NaTm2Br5 is known to have a room-temperature ML-estimated atomic volume of 29.8 Å³.
SnTiCa₂Ge₂O₁₀ is known to have a room-temperature ML-estimated atomic volume of 12.36 Å³.
HYGeO₄ is known to have a room-temperature ML-estimated atomic volume of 11.28 Å³.
Zr0.76Ti0.24S2 is known to have a room-temperature ML-estimated atomic volume of 21.5 Å³.
praseodymium niobium iodide (Pr₃NbI₃) is known to have a room-temperature ML-estimated atomic volume of 32.5 Å³.
hafnium manganese silver fluoride (Hf₂MnAgF₁₁) is known to have a room-temperature ML-estimated atomic volume of 14.32 Å³.
Sc9H5O5Nb is known to have a room-temperature ML-estimated atomic volume of 12.16 Å³.
K2H2C4SN2O2 is known to have a room-temperature ML-estimated atomic volume of 14.91 Å³.